{"compound": "Mg1 Pt3", "space_group": "P6_3/mmc, no. 194", "system": "(10-10) facet", "method": "ML-DFT (r2SCAN)", "surface energy [J/m2]": 1.59}
{"compound": "Ge3H10C8N2O3", "space_group": "C2/m, no. 12", "method": "ML-DFT (r2SCAN)", "electronic permittivity by r2SCAN": 2.97}